Surrogate-model predictions

Q: What does estimated r2SCAN meta-GGA give for the iron–vacancy pair moving on the magnesium sublattice in rock salt magnesia (charge state -3)?
A: The migration barrier is 1.74 eV.

Task: estimate the ML-predicted HSE06 hybrid DFT result for a nearest-neighbor K_i–Cr_i pair in 2H-tungsten disulphide (remark: shallow levels aren't counted).
Answer: ε(3+/2+) − Ev 0.25 eV

Q: What does surrogate HSE06 hybrid DFT give for a nearest-neighbor Cu_i–Mg_Hf pair in monoclinic ordered Hf0.5Zr0.5O2 (No. 7) (alloy with ordered site occupancy)?
A: The pair binding energy (Mg_Hf[2-] + Cu_i[2+] -> (Mg_Hf-Cu_i)[0], energy cost of separating the pair) is 1.54 eV.

Q: What does ML-HSE06 hybrid DFT give for In on Zr's site next to Mg on Zr's site in ZrSiO4 (I41/amd)?
A: The pair binding energy (Fermi energy at the valence band edge, energy cost of separating the pair) is 0.35 eV.